Estimated by a model fitted to DFT

Fm-3m ZrC (100) on top of Fm-3m LaH2 (110) | ML-estimated r²SCAN+rVV10 | separation work 1.32 J/m2
Pm-3m TiIr3 (110) on top of R-3m NaInS2 (10-14) | ML-estimated r²SCAN+rVV10 (remark: this method failed a lab check: work of separation) | separation work 2.06 J/m2
Fm-3m Ir (110) on top of R32 Ni3Se2 (10-11) | ML-estimated r²SCAN+rVV10 | separation work 2.89 J/m2
Pnma SrSnO3 (010) on top of Fd-3m MgAl2O4 (100) | ML-estimated r²SCAN+rVV10 | separation work 2.49 J/m2
Fm-3m Li3Sb (110) on top of Cmce KO (110) | ML-estimated r²SCAN+rVV10 | separation work 0.95 J/m2
P4/nmm ThOTe (001) on top of P-4m2 InGaAs2 (001) [zincblende (100)] | ML-estimated r²SCAN+rVV10 | separation work 0.54 J/m2
R-3m PtCoO2 (01-12) on top of Cmcm HfSi2 (010) | ML-estimated r²SCAN+rVV10 | separation work 3.36 J/m2
Pm-3m FeNi3 (111) on top of P-42_1c Pd4S (100) | ML-estimated r²SCAN+rVV10 | separation work 3.48 J/m2